Crystal & Theory & Remark & Ideal work of separation (W_sep) [J m-2] \\
\hline
Au(111) on Mg-ended KMgF3(001) (cubic perovskite structure) & ML-r²SCAN+rVV10 & this method failed a lab check & 0.48 \\
Ag (111) coating on Si-terminated CoSi (111) (FeSi type) & ML-r²SCAN+rVV10 & this method failed a lab check & 2.30 \\
Ga(010) on Ta3N5(011) (pseudobrookite structure) & ML-r²SCAN+rVV10 & this method failed a lab check & 1.23 \\
AgMg (110) coating on TaN (001) (rock salt structure) & ML-r²SCAN+rVV10 & this method failed a lab check & 1.75 \\
Cu (111) coating on SiO2 (001) (α-cristobalite structure) & ML-r²SCAN+rVV10 & this method failed a lab check & 1.62 \\
Y (0001) coating on HfSi (210) (FeB type) & ML-r²SCAN+rVV10 & this method failed a lab check & 2.75 \\
Ir (111) coating on Si3N4 (10−10) (β-silicon nitride structure) & ML-r²SCAN+rVV10 & this method failed a lab check & 2.42 \\
Bi (0001) coating on VC (110) (rock salt type) & ML-r²SCAN+rVV10 & this method failed a lab check & 1.52 \\
Zn (0001) coating on BaF2 (111) (fluorite type) & ML-r²SCAN+rVV10 & this method failed a lab check & 0.39 \\
Sr(001) on B-ended ZrB2(0001) (aluminium diboride structure) & ML-r²SCAN+rVV10 & this method failed a lab check & 3.22 \\
Os (0001) coating on V-terminated V3Si (001) (A15 type) & ML-r²SCAN+rVV10 & this method failed a lab check & 5.20 \\
Bi(0001) on ZnO(11−20) (wurtzite structure) & ML-r²SCAN+rVV10 & this method failed a lab check & 0.55 \\
Tl(0001) on V-ended V3Si(111) (A15 structure) & ML-r²SCAN+rVV10 & this method failed a lab check & 1.93 \\
W (110) coating on LaInO3 (100) (orthorhombic perovskite type) & ML-r²SCAN+rVV10 & this method failed a lab check & 2.78 \\
Zn (0001) coating on Nb2O5 (111) (B-type pentoxide type) & ML-r²SCAN+rVV10 & this method failed a lab check & 0.51 \\
Au (001) coating on NaF (001) (rock salt type) & ML-r²SCAN+rVV10 & this method failed a lab check & 0.41 \\
Ir(111) on SrMoO4(001) (scheelite structure) & ML-r²SCAN+rVV10 & this method failed a lab check & 0.78 \\
Ag (001) coating on Y2O3 (110) (bixbyite type) & ML-r²SCAN+rVV10 & this method failed a lab check & 0.91 \\
Pt (001) coating on Ti2N (110) (anti-rutile type) & ML-r²SCAN+rVV10 & this method failed a lab check & 4.96 \\
Co(0001) on TaB(101) (CrB structure) & ML-r²SCAN+rVV10 & this method failed a lab check & 4.39 \\
Cd (0001) coating on GeO2 (101) (rutile structure) & ML-r²SCAN+rVV10 & this method failed a lab check & 0.85 \\
Ir (001) coating on TaSi2 (10−11) (C40 type) & ML-r²SCAN+rVV10 & this method failed a lab check & 5.17 \\
Ru(0001) on Ta3N5(110) (pseudobrookite structure) & ML-r²SCAN+rVV10 & this method failed a lab check & 2.34 \\
Pt (111) coating on Y2SiO5 (001) (X2 oxyorthosilicate type) & ML-r²SCAN+rVV10 & this method failed a lab check & 1.11 \\